- PtGe/BAs(110): ML-r2SCAN meta-GGA interfacial energy γ 1.18 J m⁻²
- Ti₃Ir/Ga₂AsP(001): ML-r2SCAN meta-GGA interfacial energy γ -0.02 J m⁻²
- La₃Sn₇/β-Ga₂O₃(001): ML-r2SCAN meta-GGA interfacial energy γ -1.12 J m⁻²
- RuSb on Cd2SeTe(001): ML-r2SCAN meta-GGA interfacial energy γ 0.69 J m⁻²
- Nb₃Ir/Ge(001): ML-r2SCAN meta-GGA interfacial energy γ 0.88 J m⁻²
- OsB₂/SiGe(001): ML-r2SCAN meta-GGA interfacial energy γ 1.44 J m⁻²
- Ta₂B/Ge(110): ML-r2SCAN meta-GGA interfacial energy γ 1.31 J m⁻²
- BaGe/ZnO(0001): ML-r2SCAN meta-GGA interfacial energy γ -1.12 J m⁻²
- Y2In on Ga2AsSb(110): ML-r2SCAN meta-GGA interfacial energy γ -1.49 J m⁻²
- Nb₃Ge/GaAs(001): ML-r2SCAN meta-GGA interfacial energy γ 0.51 J m⁻²
- NbPt₂/O-terminated diamond(111): ML-r2SCAN meta-GGA interfacial energy γ -2.85 J m⁻²
- NbSi₂/ZnO(0001): ML-r2SCAN meta-GGA interfacial energy γ -0.11 J m⁻²
- Mo₂S₃/H-terminated diamond(111): ML-r2SCAN meta-GGA interfacial energy γ -0.15 J m⁻²
- Ni₅Ga₃/Ga₂AsSb(001): ML-r2SCAN meta-GGA interfacial energy γ 0.91 J m⁻²
- ZrCu₅/InP(110): ML-r2SCAN meta-GGA interfacial energy γ 0.37 J m⁻²
- CoGa/ZnTe(001): ML-r2SCAN meta-GGA interfacial energy γ 0.92 J m⁻²
- BeCu/6H-SiC(000-1): ML-r2SCAN meta-GGA interfacial energy γ 1.99 J m⁻²
- YPb₂/CdSe(000-1): ML-r2SCAN meta-GGA interfacial energy γ -1.06 J m⁻²
- Mo3S4 on InGaP2(001): ML-r2SCAN meta-GGA interfacial energy γ 0.61 J m⁻²
- Ti₃Rh₅/ZnO(10-10): ML-r2SCAN meta-GGA interfacial energy γ 0.13 J m⁻²
- ErGa₂/H-terminated diamond(001): ML-r2SCAN meta-GGA interfacial energy γ 1.45 J m⁻²
- TiNi/4H-SiC(000-1): ML-r2SCAN meta-GGA interfacial energy γ 1.15 J m⁻²
- IrSn₂/AlGaSb₂(110): ML-r2SCAN meta-GGA interfacial energy γ 0.64 J m⁻²
- Yb3Ge5 on CdSe(000-1): ML-r2SCAN meta-GGA interfacial energy γ -0.63 J m⁻²